Estimates, from a fitted model

For each compound: ML-estimated band-gap energy [eV]; ML-estimated modulus of rigidity [GPa]
Sr0.1Pd0.9S is 0.65 31.2
Ba2NiCl2O2 is 2.76 29.2
MgCdSe2 is 2.80 15.7
Ga0.0008Si0.059Sn0.0142Ge0.926 is 0.70 47.5
SrCe2Zn8Sb8 is 0.15 24.0
Mg0.73Zn0.27O is 5.62 108
Tl2Ag3I5 is 2.57 7.2
Ga0.77Fe1.23O3 is 2.12 75
CaAlAgF6 is 6.18 28.3
K2SrH4 [I4/mmm, no. 139] is 4.71 13.5
SrZn1.6Cd0.4P2 is 1.65 42.6
NaBr0.2N0.8 is 2.99 16.4
Tl2HgSi2S6 is 2.39 12.3
ZnZrS3 is 2.08 25.7
Rb0.088Cu0.132Bi2Se3 [R-3m, no. 166] is 0.58 17.9
Ba0.6Sr2.4Ti2O5F4 is 3.49 46.7
Cu0.05Zn0.95O is 3.13 43.3
K2Hg3Se4 is 1.86 11.3
Rb1.54Ti7.51Cu0.49O16 is 2.51 58
Al2BaS4 is 5.01 21.3
SbTa0.95I0.05O4 is 3.58 49.5
NaVBi4O9 is 2.66 28.6
SrSc2Si3O10 is 6.52 64
Ge(SiS3)2 is 3.51 15.9